Cs3Ba3Po2Pb2Cl10 (R-3m); ML-r²SCAN+rVV10; shear modulus 9.0 GPa
Dy6YSc3Se14(101) (C2/m); ML-r2SCAN; work function 3.69 eV
P63/mmc Ti2AlN(0001) on Cmc21 Sr2Nb2O7(010); ML-r²SCAN+rVV10 (remark: this method failed a lab check); work of separation 2.35 J/m²
BaTi2O4 (Cmcm), interstitial O diffusion, ion charge: -2, path: the easiest; ML-r²SCAN+U on a learned potential's paths; migration barrier 0.45 eV
Al2GeCl8 (C2/m); ML-HSE06; predicted band gap 4.94 eV
In0.0625Al0.9375As0.4375Sb0.5625/In0.3125Al0.375Ga0.3125As0.8125P0.1875 interface grown on GaAs(001); ML-HSE06+SOC (remark: this method failed a lab check); electron barrier from the first layer into the second 0.12 eV
C2H7As (P21/c); ML-r²SCAN+rVV10; mean electron effective mass 1.30 electron masses
La12TaBe12Nb (I4/mmm); ML-r2SCAN (remark: without LO-TO splitting); highest zone-center phonon frequency 436 cm⁻¹
ZrSnTe4(010) (Cmc21); ML-r2SCAN; ionization potential 4.77 eV
CaLaTc2N2 (P-4m2); ML-r2SCAN; shear modulus 59 GPa
Cr (110)/rutile-type ZnF2 (100) interface; ML-r²SCAN+rVV10 with HSE06 band edges; electron barrier 1.39 eV
spinel ZnAl2S4 (100) with a tetragonal ZrSiS (001) overlayer; ML-r²SCAN+rVV10 with HSE06 band edges (remark: this method failed a lab check); electron barrier 0.68 eV
lithium dichromate (Li2Cr2O7) (C2/m); ML-HSE06; electronic permittivity 3.54
BaMgO2 (P3121); ML-DD-RSH-CAM with spin-orbit coupling; predicted band gap 6.44 eV
YRh2B(10-10) (P6222); ML-r2SCAN; surface energy 1.98 J/m²
PdCu on top of 3C-SiC (110); ML-r²SCAN with HSE06 band edges (remark: this method failed a lab check); electron barrier 0.64 eV
Cr2Cu8Te5Se5(10-1) (P2/m); ML-r²SCAN+rVV10; work function 5.16 eV
Fr2KRuF6 (Fm-3m), vanadium incorporated on the K sublattice; ML-HSE06 (remark: further charges may be stable); transition level above valence band (0/-1) 3.62 eV
a-Zr19.8Bi7.1La5.3Te3.2O64.6; ML-r²SCAN+rVV10 (remark: a learned potential made the glass); Young's modulus 89 GPa
a-Si26La10.9Al1.9O41N20.2; ML-r²SCAN+rVV10 (remark: a learned potential made the glass); Young's modulus 104 GPa
Fm-3m HoAs(100) on C2/m Ga2O3(100); ML-r²SCAN+rVV10 (remark: this method failed a lab check); work of separation 0.79 J/m²
Au5Ge2As3 (P21); ML-r²SCAN+rVV10; predicted band gap 0.00 eV
BaRa3CuNi3O8 (Pm), Ra vacancy migration, ion charge: 2, path: the easiest; ML-r²SCAN+U on a learned potential's paths; migration barrier 1.71 eV
a-SbTeSe (atomic ratio Sb:Te:Se = 20:29:51); ML-r²SCAN with HSE06's shift (remark: a learned potential made the glass; this method failed a lab check); predicted Tauc gap 0.87 eV